Predictions of a model fitted to DFT for possibly hypothetical materials.

[ML-r2SCAN meta-GGA] VNiRuPt in Pmmm, no. 47: sunlight absorbed by an opaque piece = 31.4 %
[ML-r2SCAN meta-GGA] Ca2SnInN in P4/mmm, no. 123: sunlight absorbed by an opaque piece = 44.6 %
[ML-r2SCAN meta-GGA] Ca2MgGe in Fm-3m, no. 225: sunlight absorbed by an opaque piece = 44.7 %
[ML-r2SCAN meta-GGA] La3HfScTi3P4Se4 in R3m, no. 160: sunlight absorbed by an opaque piece = 56.5 %
[ML-r2SCAN meta-GGA] Zr4NbGa2Rh in Fddd, no. 70: sunlight absorbed by an opaque piece = 40.3 %
[ML-r2SCAN meta-GGA] Ba6GaSi2Sn12C6 in Cm, no. 8: sunlight absorbed by an opaque piece = 49.6 %
[ML-r²SCAN+rVV10] YbAgBi in P63mc: sunlight absorbed by an opaque piece = 54.8 %
[ML-r2SCAN meta-GGA] Ba2Zn3Ni2PdPt2 in P4/nmm, no. 129: sunlight absorbed by an opaque piece = 43.3 %
[ML-r2SCAN meta-GGA] Sm2Pt6Al19 in C2/m, no. 12: sunlight absorbed by an opaque piece = 41.7 %
[ML-r2SCAN meta-GGA] PrNb12NiGe2P3 in Imm2, no. 44: sunlight absorbed by an opaque piece = 41.0 %
[ML-r2SCAN meta-GGA] Ir8Zn3Sn2 in Cmmm, no. 65: sunlight absorbed by an opaque piece = 35.7 %
[ML-r2SCAN meta-GGA] LaNiSn11 in C2/m: sunlight absorbed by an opaque piece = 24.1 %
[ML-r2SCAN meta-GGA] Rb2Zn3Si in Fmmm, no. 69: sunlight absorbed by an opaque piece = 53.3 %
[ML-r2SCAN meta-GGA] CoIrSe in Pmmn, no. 59: sunlight absorbed by an opaque piece = 44.6 %
[ML-r2SCAN meta-GGA] Y4Au9Ga13 in P-6m2: sunlight absorbed by an opaque piece = 34.6 %
[ML-r2SCAN meta-GGA] ScNiGa4 in Cmcm, no. 63: sunlight absorbed by an opaque piece = 36.8 %